Approximate values from a learned model for known or invented materials (not simulated directly):

Q: What does ML-r2SCAN+rVV10 with HSE06 band edges give for monolayer gallium(II) sulfide on a molybdenum(110) electrode (remark: this method failed a lab check)?
A: The n-type Schottky barrier height is 0.82 eV.

Task: estimate the ML-r2SCAN+rVV10 with HSE06 band edges result for monolayer antimony telluride on a zinc(0001) electrode (remark: this method failed a lab check).
Answer: n-type Schottky barrier height -0.18 eV

Q: What does ML-r2SCAN+rVV10 with HSE06 band edges give for monolayer antimony telluride on a niobium carbide (100) electrode (remark: this method failed a lab check)?
A: The n-type Schottky barrier height is -0.37 eV.

Task: estimate the ML-r2SCAN+rVV10 with HSE06 band edges result for monolayer HfSe2 on Ta(110) (remark: this method failed a lab check).
Answer: n-type Schottky barrier height 0.30 eV

Task: estimate the ML-r2SCAN+rVV10 with HSE06 band edges result for monolayer zirconium diselenide on an arsenic(01$\bar{1}$2) electrode (remark: this method failed a lab check).
Answer: n-type Schottky barrier height 0.23 eV

Q: What does ML-r2SCAN+rVV10 with HSE06 band edges give for monolayer WSi$_2$N$_4$ on a niobium(110) electrode (remark: this method failed a lab check)?
A: The n-type Schottky barrier height is 0.53 eV.

Q: What does ML-r2SCAN+rVV10 with HSE06 band edges give for monolayer bismuth telluride on a zirconium silicon sulfide electrode (remark: this method failed a lab check)?
A: The n-type Schottky barrier height is -0.26 eV.

Q: What does ML-r2SCAN+rVV10 with HSE06 band edges give for monolayer gallium telluride on a niobium disulfide electrode (remark: this method failed a lab check)?
A: The n-type Schottky barrier height is 1.80 eV.

Q: What does ML-r2SCAN+rVV10 with HSE06 band edges give for monolayer palladium diselenide on a graphite electrode (remark: this method failed a lab check)?
A: The n-type Schottky barrier height is 0.99 eV.

Task: estimate the ML-r2SCAN+rVV10 with HSE06 band edges result for monolayer α-In2Se3 (octahedral In down) on Co(0001) (remark: this method failed a lab check).
Answer: n-type Schottky barrier height -0.31 eV

Q: What does ML-r2SCAN+rVV10 with HSE06 band edges give for monolayer ZrNCl on HfTe2 (remark: this method failed a lab check)?
A: The n-type Schottky barrier height is 0.32 eV.

Task: estimate the ML-r2SCAN+rVV10 with HSE06 band edges result for monolayer PdSe2 on Pt(111) (remark: this method failed a lab check).
Answer: n-type Schottky barrier height 1.05 eV

Q: What does ML-r2SCAN+rVV10 with HSE06 band edges give for monolayer tin monoxide on a molybdenum(111) electrode (remark: this method failed a lab check)?
A: The n-type Schottky barrier height is 1.82 eV.

Task: estimate the ML-r2SCAN+rVV10 with HSE06 band edges result for monolayer germanium monosulfide on an osmium(0001) electrode (remark: this method failed a lab check).
Answer: n-type Schottky barrier height 0.92 eV

Task: estimate the ML-r2SCAN+rVV10 with HSE06 band edges result for monolayer α-In$_2$Se$_3$ (tetrahedral indium down) on a titanium carbide (100) electrode (remark: this method failed a lab check).
Answer: n-type Schottky barrier height 0.55 eV

Task: estimate the ML-r2SCAN+rVV10 with HSE06 band edges result for monolayer MoSi$_2$N$_4$ on a tantalum(110) electrode (remark: this method failed a lab check).
Answer: n-type Schottky barrier height 0.61 eV

Q: What does ML-r2SCAN+rVV10 with HSE06 band edges give for monolayer molybdenum ditelluride on a palladium(110) electrode (remark: this method failed a lab check)?
A: The n-type Schottky barrier height is 0.85 eV.

Task: estimate the ML-r2SCAN+rVV10 with HSE06 band edges result for monolayer MoSi$_2$N$_4$ on a Nb$_2$CS$_2$ electrode (remark: this method failed a lab check).
Answer: n-type Schottky barrier height 1.90 eV

Task: estimate the ML-r2SCAN+rVV10 with HSE06 band edges result for monolayer bismuth telluride on an iridium ditelluride electrode (remark: this method failed a lab check).
Answer: n-type Schottky barrier height -0.25 eV

Task: estimate the ML-r2SCAN+rVV10 with HSE06 band edges result for monolayer molybdenum disulfide on a vanadium disulfide electrode (remark: this method failed a lab check).
Answer: n-type Schottky barrier height 1.34 eV

Task: estimate the ML-r2SCAN+rVV10 with HSE06 band edges result for monolayer MoSSe (Se side down) on Cd(10-10) (remark: this method failed a lab check).
Answer: n-type Schottky barrier height 0.68 eV

Q: What does ML-r2SCAN+rVV10 with HSE06 band edges give for monolayer WSSe (S side down) on a nickel disilicide (111) electrode (remark: this method failed a lab check)?
A: The n-type Schottky barrier height is 0.54 eV.

Task: estimate the ML-r2SCAN+rVV10 with HSE06 band edges result for monolayer ZrNCl on Bi(01-12) (remark: this method failed a lab check).
Answer: n-type Schottky barrier height 0.19 eV

Task: estimate the ML-r2SCAN+rVV10 with HSE06 band edges result for monolayer hafnium disulfide on an indium(001) electrode (remark: this method failed a lab check).
Answer: n-type Schottky barrier height 0.27 eV